A fitted model's guesses for materials that may not exist.

Calculations on LiTlMnBr₆ (space group P312, No. 149) with ML-r²SCAN+U+rVV10 yield a hole mass (along c) of 1.8 m_e. With ML-r²SCAN+rVV10, we obtain for Rb₃TbScAlP₄ (space group Ibam, No. 72) a hole mass (along c) of 0.9 m_e. With ML-r²SCAN, we obtain for LaBO₃ (space group R3̄c, No. 167) a hole mass (along c) of 2.3 m_e. Calculations on Cu₂CdPdSe₄ (space group I4̄2m, No. 121) with ML-r²SCAN+rVV10 yield a hole mass (along c) of 1.2 m_e. With ML-r²SCAN+rVV10, we obtain for RbCaInBr6 (space group P312) a hole mass (along c) of 12 m_e. Calculations on Li₂Dy₄C₄O₁₅ (space group R3̄, No. 148) with ML-r²SCAN yield a hole mass (along c) of 7 m_e. Calculations on NaHg₃Pd₂O₆F₃ (space group R3m, No. 160) with ML-r²SCAN yield a hole mass (along c) of 6 m_e. With ML-r²SCAN+rVV10, we obtain for KP (space group P2₁2₁2₁, No. 19) a hole mass (along c) of 3 m_e.